According to ML-r2SCAN+rVV10 with HSE06 band edges, Os(0001) deposited on 4H-type SiC(10−10) has a Schottky barrier Φn of 1.83 eV.